P-1 HfZrO4(001) [baddeleyite (001)] on Ccce AuSn4(001), fit 4 was studied in ML-r2SCAN+rVV10 (remark: this method failed a lab check), where its work per unit area to separate the interface into two free surfaces equals 0.7 J m-2.
an orthorhombic ScAlO$_{3}$(100)/tetragonal NbAs(103) junction was studied in ML-r2SCAN+rVV10 (remark: this method failed a lab check), where its work per unit area to separate the interface into two free surfaces equals 1.0 J m-2.
Within ML-r2SCAN+rVV10, a cubic ScAl$_{3}$(111)/monoclinic Sr$_{2}$Ru$_{3}$O$_{10}$(10-1) junction (remark: this method failed a lab check) is found to have a work per unit area to separate the interface into two free surfaces of 5.1 J m-2.
a cubic Li$_{2}$O(111)/cubic Cu(100) junction, fit 3 was studied in ML-r2SCAN+rVV10 (remark: this method failed a lab check), where its work per unit area to separate the interface into two free surfaces equals 0.8 J m-2.
a cubic Ir(100)/rhombohedral ZnSnF$_{6}$(01-12) junction was studied in ML-r2SCAN+rVV10 (remark: this method failed a lab check), where its work per unit area to separate the interface into two free surfaces equals 0.5 J m-2.
Within ML-r2SCAN+rVV10, a tetragonal TiAl(101)/trigonal BaZnO$_{2}$(01-12) junction (remark: this method failed a lab check) is found to have a work per unit area to separate the interface into two free surfaces of 2.3 J m-2.
a trigonal CuScS$_{2}$(11-20)/hexagonal WS$_{2}$(0001) junction was studied in ML-r2SCAN+rVV10 (remark: this method failed a lab check), where its work per unit area to separate the interface into two free surfaces equals 0.3 J m-2.
an orthorhombic Ca$_{3}$Ti$_{2}$O$_{7}$(100)/cubic Gd$_{2}$O$_{3}$(110) junction was studied in ML-r2SCAN+rVV10 (remark: this method failed a lab check), where its work per unit area to separate the interface into two free surfaces equals 1.7 J m-2.